ML-r2SCAN+SOC gives Na2Ag2ZrSe4 (C2/m) an energy separation of the spin-split valence bands of 0.00 meV.
ML-r2SCAN+SOC predicts that K2SiF6 (Fmmm) has an energy separation of the spin-split valence bands of 0.00 meV.
ML-r2SCAN+SOC predicts that La3YO6 (Pbcn) has an energy separation of the spin-split valence bands of 0.00 meV.
ML-r2SCAN+SOC predicts that Ge2H4KRb (P2_1/m) has an energy separation of the spin-split valence bands of 0.00 meV.
ML-r2SCAN+SOC predicts that AlLaTe2 (Pm) has an energy separation of the spin-split valence bands of 51.73 meV.
ML-r2SCAN+SOC predicts that Cl6Cs3KTl2 (C2/m) has an energy separation of the spin-split valence bands of 0.00 meV.
ML-r2SCAN+SOC gives C15Au10FN3O5 (P-1) an energy separation of the spin-split valence bands of 0.00 meV.
ML-r2SCAN+SOC gives Cs2O (Pnma) an energy separation of the spin-split valence bands of 0.00 meV.